Machine-learning estimates, not calculations

polar orthorhombic HfO2, Mg on Hf's site next to P on O's site | ML-predicted HSE06 | fixed-charge binding energy for Mg_Hf(-2) + P_O(-1) → Mg_Hf–P_O(-3) -0.3 eV
4H-SiC, complex of a Pt_Si substitution and S on the Si site | ML-estimated HSE06 | Fermi-level-dependent binding energy at the valence band's top -0.05 eV